Ba2CuInS4 in C2, (001) surface plane, from the bulk band edges by ML-DFT-HSE06 => ionisation energy 4.89 eV
Nb13Ir3 in Amm2, (010) surface plane by ML-RPBE => RPBE adsorption energy of S -3.13 eV
BL AlBr3 by ML-r2SCAN+rVV10 (remark: this method failed a lab check) => work of adhesion 0.166 J/m^2
tetragonal SrO2(001)/rhombohedral La4Ti3O12(10-14) interface by ML-r2SCAN+rVV10 with HSE06 band edges => band offset VBM(SrO2) − VBM(La4Ti3O12) 0.21 eV
Sr5Ge3 on ZnO(000-1) by ML-DFT-r2SCAN => interface energy per unit area -1.59 J/m^2
BaLuCo4O7 in Cc by ML-PBEsol+U, on the structure from r2SCAN+U => ε∞ 6.25
amorphous Ta70Zr16Hf14 oxide by ML-r2SCAN with HSE06's shift (remark: a learned potential made the glass; this method failed a lab check) => estimated optical band gap (Tauc) 4.73 eV
Fe2PdO4 in Imma by ML-DFT-r2SCAN => static dielectric constant 16.2
Na2Sc2RuH8 in Pbam by ML-DFT-r2SCAN => ε∞ 5.95
Ba2SrSc2O6 in I4/mmm by ML-DD-RSH-CAM with spin-orbit coupling => estimated energy gap 5.18 eV
BaGe2 in Pnma, (100) surface by ML-DFT-r2SCAN => surface formation energy 0.48 J/m^2
TiSe deposited on 4H-SiC(000-1) by ML-DFT-r2SCAN => interface energy per unit area 1.86 J/m^2